Surrogate-model predictions

cubic Ti2C(111) on a rhombohedral B6P(0001) substrate / surrogate r²SCAN+rVV10 (remark: this method failed a lab check: work of separation) / work of separation: 5.9 J m-2
tetragonal Sn(101) on a rhombohedral CuAlO2(01-12) substrate / surrogate r²SCAN+rVV10 (remark: this method failed a lab check: work of separation) / work of separation: 0.58 J m-2
monoclinic NiPS3(001) on a rocksaline MgMoN2(0001) substrate / surrogate r²SCAN+rVV10 / work of separation: 1.21 J m-2
orthorhombic PtGe(011) on a fcc Ag(110) substrate / surrogate r²SCAN+rVV10 / work of separation: 1.79 J m-2
hexagonal CuAlO2(11-20) on a monoclinic HfZrO4(10-2) [ferroelectric hafnia (210)] substrate / surrogate r²SCAN+rVV10 / work of separation: 2.05 J m-2
Pnma NiSi(001) on R-3m Bi2Se3(0001) / surrogate r²SCAN+rVV10 (remark: this method failed a lab check: work of separation) / work of separation: 0.65 J m-2
tetragonal NbAs(001) on a rhombohedral RbPrSe2(10-11) substrate / surrogate r²SCAN+rVV10 (remark: this method failed a lab check: work of separation) / work of separation: 1.08 J m-2
Pm-3m BaSnO3(100) on P-3m1 MgAl2C2(0001) / surrogate r²SCAN+rVV10 / work of separation: 2.27 J m-2
rhombohedral PdCoO2(01-12) on a CsCl-type TbZn(100) substrate / surrogate r²SCAN+rVV10 / work of separation: 3.86 J m-2
tetragonal Nb5Te4(110) on a hexagonal Ti5Si3(10-10) substrate / surrogate r²SCAN+rVV10 / work of separation: 2.43 J m-2
I4/mcm CuAl2(101) on I4/m Hf5Te4(100) / surrogate r²SCAN+rVV10 / work of separation: 1.05 J m-2
F-43m BN(110) on Fm-3m Cs2PtCl6(110) / surrogate r²SCAN+rVV10 / work of separation: 0.31 J m-2